The numbers that follow are not calculations or measurements: all are machine-learned estimates of what the specified method would give. Some random noise has been added.

As for a dopant-vacancy complex of composition SnGa2V in Si (remark: all defects neutral), the total vacancy-dopant binding energy with surrogate HSE06 comes out at 3.80 eV.
For a pair of adjacent defects in ZnTe comprising a vacant Zn site and P on the Te sublattice (remark: all defects neutral), surrogate HSE06 gives the binding energy as about -0.30 eV.
For the interfacial work of separation (both surfaces relaxed, impurity retained by the one that binds it more strongly) for W(110) on molybdenum disilicide-type MoSi2(101) with O at a dose of 1.4e15 cm^-2 trapped beneath the film (remark: not checked against measurements), the surrogate r2SCAN value is about 1.0 J/m².
For a film of Sn(100) on MoSi-ended A15-type Mo3Si(001) with a sheet density of 8.4e14 H atoms per cm² at the interface (remark: this method has passed no lab check, and failed one on pairs that react), the surrogate r2SCAN+rVV10 relaxed work of separation (impurity left on the energetically preferred surface) is 0.98 J/m².
At the surrogate HSE06 level, the pair binding energy (neutral charge states, negative if unbound) for interstitial S next to F at a site normally held by Si in Si (Fd-3m) is about 3.59 eV.
We consider the Ru interstitial at the buried interface of Ir2Si-covered Si(110) (remark: an idealized interface), for which the surrogate r2SCAN minimum segregation energy (interface minus semiconductor interior, at the most favourable site) is -3.0 eV.
Property: defect binding energy (pair and separate parts all uncharged, positive means bound); system: S occupying one As site and a single In atom replacing Ga on neighbouring sites in GaAs; surrogate HSE06 value: 0.7 eV.
For a system consisting of a single Cr interstitial located at the SiGe(001)/Be boundary (remark: an idealized interface), the surrogate r2SCAN segregation energy (negative when the best interface site is more stable than a site inside the semiconductor) is -1.3 eV.
Our surrogate HSE06 estimate of the association energy (energy released on pairing, with all species neutral) for Zn at a site normally held by Sc as a nearest neighbour of an interstitial vanadium atom in Sc2O3 is 5.0 eV.
Next is Co at an interstitial site in the interfacial region of Mo/Si(110) (remark: an idealized interface), where surrogate r2SCAN puts the interfacial segregation energy at -2.38 eV.
According to surrogate HSE06, the neutral binding energy (referenced to the two isolated neutral defects, positive if pairing is favoured) for substitutional vanadium on the Ge site with one Y atom in place of a host Si atom as its nearest neighbour in SiGe, ordered as zinc blende (the real alloy is random) equals 3.0 eV.
If you need the energy of segregation (dopant at the optimal interface site minus dopant in the semiconductor) for an interface between Y2In (relaxed from COD 1539401) and SiGe(001) containing the Al-on-Si substitution (remark: an idealized interface), surrogate r2SCAN gives -1.0 eV.
